All results below come from a machine-learned surrogate that estimates what the named method would give; none is a calculation or measurement. Some random noise has been added.

For substitutional Pt in the first coordination shell of one Ba atom in place of a host Ge atom in Ge (Fd-3m), ML-predicted HSE06 gives the binding energy (drop in energy from two distant neutral defects to one neutral pair) as about 1.38 eV.
The ML-predicted HSE06 result for the cluster binding energy (isolated neutral vacancy and dopants minus the neutral cluster) of a vacancy decorated with three P and one Si on adjacent substitutional sites in germanium is 4.1 eV.
Based on ML-predicted HSE06, the neutral-interstitial binding energy for a vacancy decorated with two S on adjacent substitutional sites in silicon with interstitial F attached is estimated at 3.11 eV.
Next is a cluster of two N and one Mg substituted next to a vacancy in germanium (remark: all defects neutral), where ML-predicted HSE06 puts the total binding energy at about 4.5 eV.
The ML-predicted HSE06 functional places the neutral-state binding energy for the nearest-neighbour pair of Ru occupying one Ge site and a single Na interstitial in germanium at about 1.17 eV.
Modelling substitutional Co adjacent to an extra Au atom between lattice sites in silicon with ML-predicted HSE06, one finds that the pairing energy (isolated neutral defects minus neutral pair, positive if bound) is about 2.3 eV.
When silicon containing H substituting for Si and an extra Na atom between lattice sites as nearest neighbours is treated with ML-predicted HSE06, the binding energy (energy released when two neutral defects form a neutral pair) is 2.53 eV.
Within the ML-predicted HSE06 approximation, the defect binding energy (pair and separate parts all uncharged, positive means bound) for a defect pair in Ge (Fd-3m) with interstitial Zn next to W at an interstitial site takes the value about 0.9 eV.
The ML-predicted HSE06 binding energy (separated minus paired, all defects neutral) for the first-neighbour pair formed by one B atom in an interstitial position and substitutional Se on the Si site in SiGe, ordered as zinc blende (the real alloy is random) is 0.78 eV.
Question: For Ru at an interstitial site attached to the P4V cluster in Ge (Fd-3m) (remark: all defects neutral), what is the incremental interstitial binding energy in ML-predicted HSE06? Answer: 4.0 eV.
Note on Re occupying one Ge site adjacent to an interstitial N atom in SiGe, ordered as zinc blende (the real alloy is random): pair stabilization energy (energy saved by combining two neutral defects into a neutral complex) with ML-predicted HSE06 is about 1.9 eV.
Here the association energy (energy released on pairing, with all species neutral) for Si containing Bi on a host lattice site and substitutional Al on the Si site as nearest neighbours is given by ML-predicted HSE06 as 2.0 eV.
